Learned estimates of DFT results for possibly hypothetical materials (not simulated directly).

an ML model of a dielectric-dependent hybrid + SOC gives PbHf0.5Ge0.5O3/NaTaO3 on NaTa0.25Nb0.75O3(001) (remark: this method failed a lab check) a valence-band offset (first layer minus the second layer) of 1.16 eV. an ML model of a dielectric-dependent hybrid + SOC gives β-Ga2O3/β-(Al0.75Ga0.25)2O3, (001) orientation, at the in-plane lattice constant of β-Al1.5In0.5O3 (remark: this method failed a lab check) a valence-band offset (first layer minus the second layer) of 0.27 eV. an ML model of a dielectric-dependent hybrid + SOC predicts that β-(Al0.125Ga0.875)2O3/β-Ga2O3, (−201) orientation, at the in-plane lattice constant of β-Al1.25In0.5Ga0.25O3 (remark: this method failed a lab check) has a valence-band offset (first layer minus the second layer) of -0.01 eV. an ML model of a dielectric-dependent hybrid + SOC predicts that SrTiO3/Ca0.5Pb0.5Sn0.5Ti0.5O3, (001) orientation, at the in-plane lattice constant of LSAT (remark: this method failed a lab check) has a valence-band offset (first layer minus the second layer) of -1.04 eV. an ML model of a dielectric-dependent hybrid + SOC gives β-Al1.25In0.5Ga0.25O3/β-(Al0.25Ga0.75)2O3, (−201) orientation, at the in-plane lattice constant of β-In0.25Ga1.75O3 (remark: this method failed a lab check) a valence-band offset (first layer minus the second layer) of -0.01 eV. an ML model of a dielectric-dependent hybrid + SOC predicts that Ca0.5Pb0.5SnO3/BiLuO3, (001) orientation, at the in-plane lattice constant of PbHfO3 (remark: this method failed a lab check) has a valence-band offset (first layer minus the second layer) of -0.43 eV. an ML model of a dielectric-dependent hybrid + SOC gives β-AlIn0.25Ga0.75O3/β-(Al0.75Ga0.25)2O3, (−201) orientation, at the in-plane lattice constant of β-AlIn0.25Ga0.75O3 (remark: this method failed a lab check) a valence-band offset (first layer minus the second layer) of 0.36 eV. an ML model of a dielectric-dependent hybrid + SOC gives LaScO3/Ba0.5Sr0.5TiO3, (001) orientation, at the in-plane lattice constant of NdScO3 (remark: this method failed a lab check) a valence-band offset (first layer minus the second layer) of -0.38 eV. an ML model of a dielectric-dependent hybrid + SOC gives β-AlGaO3/β-(In0.125Ga0.875)2O3, (010) orientation, at the in-plane lattice constant of β-Al0.25In0.25Ga1.5O3 (remark: this method failed a lab check) a valence-band offset (first layer minus the second layer) of 0.04 eV. an ML model of a dielectric-dependent hybrid + SOC predicts that β-(Al0.75In0.25)2O3/β-(Al0.375Ga0.625)2O3, (010) orientation, at the in-plane lattice constant of β-AlGaO3 (remark: this method failed a lab check) has a valence-band offset (first layer minus the second layer) of -0.23 eV. an ML model of a dielectric-dependent hybrid + SOC predicts that β-Al0.5Ga1.5O3/β-Al0.5In0.25Ga1.25O3 on β-Al0.75In0.25GaO3(−201) (remark: this method failed a lab check) has a valence-band offset (first layer minus the second layer) of -0.18 eV. an ML model of a dielectric-dependent hybrid + SOC predicts that KTa0.5Sb0.5O3/LaInO3, (001) orientation, at the in-plane lattice constant of LaInO3 (remark: this method failed a lab check) has a valence-band offset (first layer minus the second layer) of -0.36 eV. an ML model of a dielectric-dependent hybrid + SOC gives PbZr0.75Sn0.25O3/KTaO3, (001) orientation, at the in-plane lattice constant of KTaO3 (remark: this method failed a lab check) a valence-band offset (first layer minus the second layer) of 0.87 eV. an ML model of a dielectric-dependent hybrid + SOC predicts that Ba0.5Ca0.5Zr0.5Hf0.5O3/YScO3, (001) orientation, at the in-plane lattice constant of K0.5Na0.5TaO3 (remark: this method failed a lab check) has a valence-band offset (first layer minus the second layer) of -0.56 eV. an ML model of a dielectric-dependent hybrid + SOC predicts that PbTiO3/YSc0.5In0.5O3, (001) orientation, at the in-plane lattice constant of Ba0.5Sr0.5TiO3 (remark: this method failed a lab check) has a valence-band offset (first layer minus the second layer) of 1.26 eV. an ML model of a dielectric-dependent hybrid + SOC gives β-(Al0.75In0.25)2O3/β-Al1.25In0.25Ga0.5O3, (001) orientation, at the in-plane lattice constant of β-Ga2O3 (remark: this method failed a lab check) a valence-band offset (first layer minus the second layer) of -0.05 eV. an ML model of a dielectric-dependent hybrid + SOC gives La0.5Bi0.5ScO3/K0.5Na0.5NbO3, (001) orientation, at the in-plane lattice constant of YInO3 (remark: this method failed a lab check) a valence-band offset (first layer minus the second layer) of 0.64 eV. an ML model of a dielectric-dependent hybrid + SOC gives PbHf0.5Ge0.5O3/La0.5Y0.5ScO3, (001) orientation, at the in-plane lattice constant of PbZr0.75Sn0.25O3 (remark: this method failed a lab check) a valence-band offset (first layer minus the second layer) of 0.71 eV. an ML model of a dielectric-dependent hybrid + SOC predicts that β-AlGaO3/β-Al0.75In0.25GaO3, (010) orientation, at the in-plane lattice constant of β-Al0.75Ga1.25O3 (remark: this method failed a lab check) has a valence-band offset (first layer minus the second layer) of -0.05 eV. an ML model of a dielectric-dependent hybrid + SOC predicts that BaSn0.25Ti0.75O3/LaAl0.25Lu0.75O3, (001) orientation, at the in-plane lattice constant of BaSn0.25Ti0.75O3 (remark: this method failed a lab check) has a valence-band offset (first layer minus the second layer) of -0.51 eV. an ML model of a dielectric-dependent hybrid + SOC predicts that PbHfO3/SrHfO3, (001) orientation, at the in-plane lattice constant of Sr0.5Pb0.5ZrO3 (remark: this method failed a lab check) has a valence-band offset (first layer minus the second layer) of 1.21 eV. an ML model of a dielectric-dependent hybrid + SOC gives La0.5Y0.5InO3/La0.5Y0.5AlO3, (001) orientation, at the in-plane lattice constant of SrTiO3 (remark: this method failed a lab check) a valence-band offset (first layer minus the second layer) of 0.38 eV. an ML model of a dielectric-dependent hybrid + SOC predicts that Ca0.5Pb0.5Zr0.25Hf0.75O3/KNbO3, (001) orientation, at the in-plane lattice constant of La0.5Bi0.5Sc0.5Lu0.5O3 (remark: this method failed a lab check) has a valence-band offset (first layer minus the second layer) of 0.71 eV. an ML model of a dielectric-dependent hybrid + SOC gives K0.5Na0.5SbO3/CaZr0.5Ti0.5O3, (001) orientation, at the in-plane lattice constant of NdScO3 (remark: this method failed a lab check) a valence-band offset (first layer minus the second layer) of -0.32 eV.